Estimated by a model fitted to DFT

- zinc-blende boron nitride, copper interstitial migration, q = +2: surrogate HSE migration barrier 1.08 eV
- beta-Si3N4 in P63/m, interstitial C next to interstitial vanadium (V, which isn't a vacancy): ML-HSE E_bind (isolated defects minus complex) for C_i^2- + vanadium_i^0 -> (C_i-vanadium_i)^2- 1.81 eV
- zinc-blende gallium arsenide in F-43m, K_i–B_Ga pair: ML-estimated HSE E_bind (isolated defects minus complex) for Fermi level at the valence band maximum -0.06 eV
- bixbyite indium oxide in Ia-3, Cl_i–Mo_In pair: ML-HSE E_bind (isolated defects minus complex) for Fermi level at the host's own trapped hole's level -0.96 eV